Surrogate-model predictions

[estimated hybrid DFT (HSE06)] 4H-SiC (space group P63mc), Bi on Si's site next to Ga on Si's site: binding energy (positive if they attract) (Fermi level at mid-gap) = 0.47 eV
[ML-hybrid DFT (HSE06)] o-hafnium dioxide (space group Pca2₁, No. 29), complex of a P dopant on an O site and a Zr dopant on a Hf site: binding energy (positive if they attract) (Fermi level at mid-gap) = 0.05 eV